A fitted model's guesses.

ML-r2SCAN predicts that Fe15Sn2Ge8Au9 (space group I-4m2) has a ΔEf of 0.06 eV atom⁻¹.

ML-r2SCAN+rVV10 gives MnBeSiP2S11 (space group P-1) a ΔEf of -0.51 eV atom⁻¹.

ML-r2SCAN gives U2Mn15In6As4N3 (space group I4/mcm) a ΔEf of -0.38 eV atom⁻¹.

ML-r2SCAN+rVV10 predicts that K2RhO3 (space group Immm) has a ΔEf of -1.30 eV atom⁻¹.

ML-r2SCAN gives CoGa35N36 (space group P3m1) a ΔEf of -0.62 eV atom⁻¹.

ML-r2SCAN gives ZrPt2Au (space group I4/mmm) a ΔEf of -0.91 eV atom⁻¹.

ML-r2SCAN predicts that HfSnO4 (space group Pca2_1) has a ΔEf of -2.84 eV atom⁻¹.

ML-r2SCAN gives Cs3CoO3 (space group C2/m) a ΔEf of -1.39 eV atom⁻¹.